A fitted model's guesses for possibly hypothetical materials (not first-principles results):

| formula | symmetry | case | functional | remark | result |
|---|---|---|---|---|---|
| RbS3 | P-1 | - | ML-r2SCAN+rVV10 | - | mean electron effective mass 1.18 electron masses |
| Sc5N2O3 | C2/m, #12 | - | ML-r²SCAN | - | shear modulus 141 GPa |
| Si3Ge channel with an a-Ca0.9Y0.1O1.05 dielectric | - | - | ML-r2SCAN with hybrid band edges | a learned potential made the glass; this method failed a lab check | electron barrier 1.39 eV |
| Li9Sn4 | P1, #1 | - | ML-r²SCAN | - | predicted band gap 0.00 eV |
| Pd(111) bonded to Sr-terminated SrHfO3(101) | - | - | ML-r2SCAN+rVV10 with HSE06 band edges | - | electron barrier 3.27 eV |
| Sr4In3 | R-3 | (01-12) surface | ML-r²SCAN | - | work function 2.74 eV |
| ZnTe0.3125Se0.6875/GaP0.625As0.375 interface on Al0.125Ga0.875P(001) | - | - | ML-HSE06 + spin-orbit coupling | this method failed a lab check | hole barrier from the first layer into the second 0.08 eV |
| Pt2Ni5Cu | I4/mmm, #139 | - | ML-r²SCAN | - | plasma frequency 5.60 eV |
| Pb(001) bonded to Y2Si2O7(110) | - | - | ML-r2SCAN+rVV10 | this method failed a lab check | work of separation 0.42 J/m² |
| Nd2BiO2 | I4/mmm, #139 | - | ML-PBEsol | 4f levels left out | predicted band gap 0.00 eV |
| ErSb on top of Si(110), with H segregated at the interface | - | - | ML-r2SCAN with HSE06 band edges | this method failed a lab check; 4f levels left out | electron barrier 0.54 eV |
| amorphous Hf65Sc35 oxynitride with 43% N | - | - | ML-r2SCAN with HSE06's shift | a learned potential made the glass; this method failed a lab check | predicted Tauc gap 3.35 eV |
| In0.6875Al0.3125As0.875P0.125/InSb interface on In0.8125Al0.1875P(001) | - | - | ML-HSE06 + spin-orbit coupling | this method failed a lab check | hole barrier from the first layer into the second -1.35 eV |
| Fr2ZnBr4 | P21/m, #11 | - | ML-r2SCAN+rVV10 | - | shear modulus 5.2 GPa |
| Sr2ZnF6 | I4/mmm | Se on F's site, in the growth that favours it most | ML-r2SCAN with HSE06 band edges | further charges may be stable | formation energy with Fermi level in mid gap 2.35 eV |
| Yb4Os7Ge6 | Im-3m, #229 | - | ML-r²SCAN | - | bulk modulus 174 GPa |